Surrogate-model predictions

Compound	Theory	Remark	Work of separation [J/m²]
rhombohedral KErS2(0001) on a rhombohedral Sb2TeSe2(0001) substrate	estimated r²SCAN+rVV10	-	0.3
orthorhombic Sr2PdO3(001) on a cubic GaAs(111)A substrate	estimated r²SCAN+rVV10	-	1
hexagonal ZrB2(10-11) on a trigonal Ta2N(11-2-1) substrate	estimated r²SCAN+rVV10	-	3.7
tetragonal IrO2(100) on a cubic ScPtSb(110) substrate	estimated r²SCAN+rVV10	this method failed a lab check: work of separation	3.2
tetragonal Zr5Te4(100) on a hexagonal Ti(10-11) substrate	estimated r²SCAN+rVV10	-	1.8
trigonal Ta2N(11-2-1) on a monoclinic InNbO4(010) substrate	estimated r²SCAN+rVV10	this method failed a lab check: work of separation	2.3
cubic Li3Sb(111) on a rhombohedral TlBiTe2(0001) substrate	estimated r²SCAN+rVV10	-	0.7
Au(001)/Si-terminated A15-structured V3Si(111) interface	estimated r²SCAN+rVV10	this method has passed no lab check, and failed one on pairs that react	3.3
Pm-3n Nb3Au(100) on Pm-3m LaZn(100)	estimated r²SCAN+rVV10	-	3.4
hexagonal BaAg5(11-21) on a rhombohedral BaSnF6(10-10) substrate	estimated r²SCAN+rVV10	this method failed a lab check: work of separation	0.6
cubic Pb(111) on an orthorhombic Ni2Si(101) substrate	estimated r²SCAN+rVV10	-	2.1
tetragonal AgGaTe2(101) on a cubic SrS(100) substrate	estimated r²SCAN+rVV10	-	0.3
tetragonal ZnSiAs2(100) on an orthorhombic SiS2(010) substrate	estimated r²SCAN+rVV10	-	0.2
orthorhombic V3B4(001) on a trigonal BaMg2As2(0001) substrate	estimated r²SCAN+rVV10	this method failed a lab check: work of separation	1.8
cubic HfRu(111) on an orthorhombic Pt3Ge2(100) substrate	estimated r²SCAN+rVV10	-	4.3
tetragonal Hf2Si(101) on a tetragonal Ba2HfS4(110) substrate	estimated r²SCAN+rVV10	this method failed a lab check: work of separation	1.6
cubic LaB6(111) on a cubic NiSi2(111) substrate	estimated r²SCAN+rVV10	-	1.6
P213 CoSi(110) on F-43m NiMnSb(111)	estimated r²SCAN+rVV10	-	3.3
tetragonal K2HgO2(001) on an orthorhombic Sc2S3(001) substrate	estimated r²SCAN+rVV10	-	0.5
cubic ZrO2(110) on a rhombohedral IrF3(10-14) substrate	estimated r²SCAN+rVV10	-	3.3
hexagonal CuS(0001) on a trigonal CaO2H2(0001) substrate	estimated r²SCAN+rVV10	this method failed a lab check: work of separation	0.5
hexagonal Nb3Se4(10-10) on a tetragonal TaAs(001) substrate	estimated r²SCAN+rVV10	-	2.1
cubic LuPd(111) on a rhombohedral CsICl2(01-12) substrate	estimated r²SCAN+rVV10	this method failed a lab check: work of separation	2.5
cubic V(110) on a trigonal Sm2O2S(01-11) substrate	estimated r²SCAN+rVV10	this method failed a lab check: work of separation	2.3
trigonal Ta2N(0001) on a cubic LaPt2(111) substrate	estimated r²SCAN+rVV10	-	3.8
rhombohedral MoS2(0001) on a cubic CdTe(111)A substrate	estimated r²SCAN+rVV10	-	0.3
cubic Nb3Al2C(110) on a cubic Ac(111) substrate	estimated r²SCAN+rVV10	-	2.4
tetragonal Cu2S(100) on a cubic RbAu(110) substrate	estimated r²SCAN+rVV10	-	0.8
tetragonal Ti2N(110) on a cubic Rb2O(111) substrate	estimated r²SCAN+rVV10	this method failed a lab check: work of separation	0.8
hexagonal Dy(10-11) on a cubic TiN(100) substrate	estimated r²SCAN+rVV10	-	2.3
cubic TiRu(100) on a tetragonal AgGaSe2(101) substrate	estimated r²SCAN+rVV10	this method failed a lab check: work of separation	2.6
hexagonal Sm(0001) on a hexagonal WC(11-20) substrate	estimated r²SCAN+rVV10	-	3.7